Estimates for ideal, clean interfaces

| Formula | Theory | Remark | Ideal work of separation [J/m2] |
|---|---|---|---|
| L12 HfIr₃ (100)/tetragonal MnIr (101) | surrogate r2SCAN+rVV10 | - | 5.3 |
| cubic ScPd₃ (111)/fcc Pt (100) | surrogate r2SCAN+rVV10 | - | 4.1 |
| β′-NbRu (110)/tetragonal ZrAl₃ (001) | surrogate r2SCAN+rVV10 | - | 3.9 |
| orthorhombic RuB₂ (110)/1T-PdTe₂ (0001) | surrogate r2SCAN+rVV10 | - | 1.5 |
| Zn (0001)–CaTiO₃ (001) interface | surrogate r2SCAN+rVV10 | this method failed a lab check: a work of adhesion's change between two substrates | 0.6 |
| tetragonal CoPt (001)/trigonal Er₂O₂Se (0001) | surrogate r2SCAN+rVV10 | this method failed a lab check: work of separation | 2 |
| Pmmn RuB2(001) on I4/mcm Nb5Si3(110) | surrogate r2SCAN+rVV10 | - | 4.5 |
| Pnma SrNbO3(101) on I4mm BaSrTi2O6(110) [perovskite (100)] | surrogate r2SCAN+rVV10 | this method failed a lab check: work of separation | 3.3 |
| SiO₂ (001) [P4₃2₁2]/pyrochlore Ca₂Ta₂O₇ (100) | surrogate r2SCAN+rVV10 | - | 2.7 |
| cubic ScSb (100)/tetragonal ThOS (001) | surrogate r2SCAN+rVV10 | this method failed a lab check: work of separation | 1.1 |
| trigonal Ni₂In₃ (0001)/orthorhombic CsPbBr₃ (010) | surrogate r2SCAN+rVV10 | this method failed a lab check: work of separation | 0.6 |
| monoclinic Pt₅Se₄ (001)/MoSi2-type TaNi₂ (001) | surrogate r2SCAN+rVV10 | - | 2.6 |
| AlB2-type ThNi₂ (101̄1)/cubic ScAl₃ (100) | surrogate r2SCAN+rVV10 | - | 3.2 |
| trigonal La₂O₂Se (0001)/tetragonal Sr₄P₂O (001) | surrogate r2SCAN+rVV10 | - | 0.7 |
| tetragonal Ta₅Ge₃ (110)/cubic CsAu (110) | surrogate r2SCAN+rVV10 | this method failed a lab check: work of separation | 1.4 |
| P-3m1 NiTe2(0001) on F-43m ZnS(110) | surrogate r2SCAN+rVV10 | this method failed a lab check: work of separation | 0.3 |
| Pm-3m Ni3Si(110) on P-3m1 PtTe2(0001) | surrogate r2SCAN+rVV10 | - | 2.2 |
| hcp Os (101̄1)/tetragonal Ta₂B (211) | surrogate r2SCAN+rVV10 | - | 6.2 |
| hcp Lu (0001)/cubic Fe₃O₄ (111) | surrogate r2SCAN+rVV10 | - | 3.6 |
| Pt (001)–MgTiO₃ (0001) interface | surrogate r2SCAN+rVV10 | this method failed a lab check: a work of adhesion's change between two substrates | 1.1 |
| rhombohedral PdCoO₂ (011̄2)/hexagonal TaB₂ (101̄1) | surrogate r2SCAN+rVV10 | - | 2.2 |
| Pm-3m SmRh(110) on P63/mmc Ho(10-10) | surrogate r2SCAN+rVV10 | - | 2.8 |
| α-Li₃N (101̄0)/tetragonal Ga₂AsP (100) [zincblende (110)] | surrogate r2SCAN+rVV10 | - | 1.4 |
| Pnma Ca3SiO(001) on I-42d CuGaS2(110) | surrogate r2SCAN+rVV10 | - | 1.3 |
| trigonal PtSe₂ (0001)/hexagonal Zr (101̄0) | surrogate r2SCAN+rVV10 | - | 2.4 |
| P4/mbm V3B2(100) on Pm-3n Nb3Ge(111) | surrogate r2SCAN+rVV10 | - | 5 |
| monoclinic NbAs₂ (001)/tetragonal La₂O₂Te (101) | surrogate r2SCAN+rVV10 | this method failed a lab check: work of separation | 0.9 |
| P63/m Nb3S4(11-20) on R-3m YOF(0001) | surrogate r2SCAN+rVV10 | this method failed a lab check: work of separation | 0.5 |
| Im-3m Mo(110) on R-3m RbNdSe2(10-11) | surrogate r2SCAN+rVV10 | this method failed a lab check: work of separation | 1.3 |
| NiAl(110) on LiYF4(101) (scheelite structure) | surrogate r2SCAN+rVV10 | this method failed a lab check: a work of adhesion's change between two substrates | 0.5 |
| cubic TbHg (111)/orthorhombic RuP₂ (010) | surrogate r2SCAN+rVV10 | this method failed a lab check: work of separation | 2.8 |
| RuAl (110)–WSi₂ (101) interface | surrogate r2SCAN+rVV10 | this method has passed no lab check, and failed one on pairs that react | 4 |